{"compound": "Cu5 Ni1", "space_group": "Fmmm, no. 69", "method": "ML-DFT-r2SCAN", "shear modulus [GPa]": 59}
{"compound": "Bi1 Cu3 O4", "space_group": "Pm-3n, no. 223", "method": "ML-DFT-r2SCAN", "shear modulus [GPa]": 41.9}
{"compound": "C7 N7 Pt4 Ta8 Ti8", "space_group": "Cmcm, no. 63", "method": "ML-DFT-r2SCAN", "shear modulus [GPa]": 153}
{"compound": "Cu1 Zn3", "space_group": "Pmmm, no. 47", "method": "ML-DFT-r2SCAN", "shear modulus [GPa]": 42.8}
{"compound": "AlGa3CuW2C2", "space_group": "P-6", "method": "ML-DFT-r2SCAN", "shear modulus [GPa]": 90}
{"compound": "Ga2 O7 Ti2", "space_group": "C2/c, no. 15", "method": "ML-DFT-PBEsol", "shear modulus [GPa]": 43.2}
{"compound": "Co1 In4", "space_group": "P4/mmm, no. 123", "method": "ML-DFT-r2SCAN", "shear modulus [GPa]": 27.7}
{"compound": "Al6 Cd1 N4", "space_group": "R-3m, no. 166", "method": "ML-DFT-r2SCAN", "shear modulus [GPa]": 76}
{"compound": "Ca1 F4 V1", "space_group": "I41md, no. 109", "method": "ML-r²SCAN+U", "shear modulus [GPa]": 25.5}
{"compound": "Ga2Te2S", "space_group": "Cc", "method": "ML-r²SCAN+rVV10", "shear modulus [GPa]": 19.9}
{"compound": "Ga1 La2 Sb4", "space_group": "P-4m2, no. 115", "method": "ML-DFT-r2SCAN", "shear modulus [GPa]": 30.1}
{"compound": "Cr1 Ga3 Ge2 Mg3", "space_group": "P-62m, no. 189", "method": "ML-DFT-r2SCAN", "shear modulus [GPa]": 34.2}
{"compound": "Mo1 Pd1 Sc2", "space_group": "P4/mmm, no. 123", "method": "ML-r²SCAN+rVV10", "shear modulus [GPa]": 37.1}
{"compound": "Cu2 F8 Ni1 Sr1", "space_group": "P-1, no. 2", "method": "ML-DFT-r2SCAN", "shear modulus [GPa]": 27.5}
{"compound": "Ba2MgNpO6", "space_group": "Fm-3m", "method": "ML-DFT-r2SCAN", "shear modulus [GPa]": 67}
{"compound": "Ca2 Cl6 Zn1", "space_group": "P-31m, no. 162", "method": "ML-DFT-r2SCAN", "shear modulus [GPa]": 9.1}
{"compound": "YMgRuB2", "space_group": "I-4m2", "method": "ML-DFT-r2SCAN", "shear modulus [GPa]": 59}
{"compound": "Bi9 P3 Te4 Th3 Y9", "space_group": "R3c, no. 161", "method": "ML-DFT-r2SCAN", "shear modulus [GPa]": 36.6}
{"compound": "Ge1 O2 Y2", "space_group": "I4/mmm, no. 139", "method": "ML-DFT-r2SCAN", "shear modulus [GPa]": 31.1}
{"compound": "W7Co2Pt3", "space_group": "P4/mmm", "method": "ML-DFT-r2SCAN", "shear modulus [GPa]": 138}
{"compound": "Nb3CuZn3Si2", "space_group": "P-62m", "method": "ML-DFT-r2SCAN", "shear modulus [GPa]": 90}
{"compound": "In1 Ir4 Zn1", "space_group": "P-3m1, no. 164", "method": "ML-DFT-r2SCAN", "shear modulus [GPa]": 89}
{"compound": "Ca13 Re2", "space_group": "I4/m, no. 87", "method": "ML-DFT-r2SCAN", "shear modulus [GPa]": 11.4}
{"compound": "Ga1 Mg3", "space_group": "Pm-3m, no. 221", "method": "ML-DFT-r2SCAN", "shear modulus [GPa]": 25.2}
{"compound": "B9 C4 Ru3 Sc8", "space_group": "Cm, no. 8", "method": "ML-DFT-r2SCAN", "shear modulus [GPa]": 124}
{"compound": "anti-ThCr2Si2-type Ho2BiO2", "method": "ML-DFT-r2SCAN", "shear modulus [GPa]": 38.1}
{"compound": "Cu2 Ge1 Ni1 O5", "space_group": "C2/m, no. 12", "method": "ML-DFT-r2SCAN", "shear modulus [GPa]": 48.4}
{"compound": "GeIn2SeO8", "space_group": "Cmmm", "method": "ML-r²SCAN+U", "shear modulus [GPa]": 93}
{"compound": "Sr5Si2N6", "space_group": "P212121", "method": "ML-DFT-r2SCAN", "shear modulus [GPa]": 41.2}
{"compound": "Cu2 O4 Zn1", "space_group": "R3m, no. 160", "method": "ML-DFT-r2SCAN", "shear modulus [GPa]": 57}
{"compound": "Gd1 Ir1 Rh1", "space_group": "Imma, no. 74", "method": "ML-DFT-r2SCAN", "shear modulus [GPa]": 75}
{"compound": "SrPr2Sc2O7", "space_group": "P-1", "method": "ML-r²SCAN+rVV10", "shear modulus [GPa]": 77}